# Values estimated by a neural network for real and hypothetical materials

Within ML-DFT-HSE06, Sn4H4BrCl3O4 (C2) is found to have a predicted E_gap of 3.74 eV.
non-crystalline 72.8SiO2–18.5SrO–4.9Ta2O5–3.8Sc2O3 (mol%) was studied in an ML model of a learned potential, where its mass density ρm equals 3.23 g cm⁻³.
Within ML-r²SCAN and HSE06, GdCu3(OH)6Br3 (P-3m1) is found to have a total (electronic + ionic) dielectric constant of 9.9.
Cu(111) on YTaO4(−111) (M′-fergusonite structure) was studied in ML-r²SCAN+rVV10 with HSE06 band edges, where its n-type barrier height equals 1.80 eV.
Within ML-r²SCAN+rVV10, Pb (111)/litharge-type PbO (001) (remark: this method failed a lab check) is found to have a work of separation of 0.33 J/m2.
Within ML-r²SCAN+rVV10, IrBaLa (I4mm) is found to have a predicted E_gap of 0.00 eV.
Within ML-DFT-r2SCAN, AgCrNaO4 (Cm) is found to have an enthalpy of formation of -1.61 eV atom⁻¹.
Within an ML model of a dielectric-dependent hybrid+SOC, PbTiO3/LaScO3 on GdScO3(001) (remark: this method failed a lab check) is found to have a conduction-band edge of LaScO3 above that of PbTiO3 of 2.79 eV.
Within ML-DFT-HSE06, Ca3Al4Zn2Te6Se5 (C2) is found to have a predicted E_gap of 2.92 eV.
amorphous HfSiO4 covered by largely disordered Hf3Pt was studied in ML-DFT-r2SCAN (remark: a learned potential made the glass), where its work per unit area to separate the interface without relaxation equals 3.31 J/m2.
non-crystalline 61ZrO2–26HfO2–13La2O3 (mol%) was studied in ML-r²SCAN with HSE06's shift (remark: a learned potential made the glass; this method failed a lab check), where its predicted Tauc bandgap Eg equals 5.22 eV.
Fluorine-site sulfur (SF) in beta-AlF3 was studied in ML-DD-RSH-CAM (remark: further charges may be stable), where its acceptor ionization energy (0/-) equals 8.98 eV.
Within ML-DFT-HSE06, a hydrogen interstitial defect (H_i) in CoP2 (P21/c) (remark: further charges may be stable) is found to have an ε(+/0) − Ev of 0.65 eV.
Zr4Se5 (R3m) was studied in ML-r²SCAN+rVV10, where its predicted E_gap equals 0.00 eV.
non-crystalline Hf0.59Zr0.41O1.357N0.429 was studied in ML-r²SCAN with HSE06's shift (remark: a learned potential made the glass; this method failed a lab check), where its predicted Tauc bandgap Eg equals 3.63 eV.
Within ML-r²SCAN+rVV10, non-crystalline 47.1P2O5–52.9BaO (mol%) (remark: a learned potential made the glass) is found to have a material density of 3.84 g cm⁻³.